ML-r²SCAN+rVV10 gives a film of Ni(111) on orthorhombic perovskite-type LaGaO3(120) (remark: this method failed a lab check) a work of separation of 1.5 J/m².
ML-r²SCAN+rVV10 gives a film of Tl(0001) on Si3N4(10−10) (β-silicon nitride type) (remark: this method failed a lab check) a work of separation of 1.1 J/m².
ML-r²SCAN+rVV10 gives a film of Rh(111) on rutile-type IrO2(110) (remark: this method failed a lab check) a work of separation of 2.6 J/m².
ML-r²SCAN+rVV10 predicts that a film of CuAu(101) on α-MoB-type WB(112) (remark: this method failed a lab check) has a work of separation of 2.9 J/m².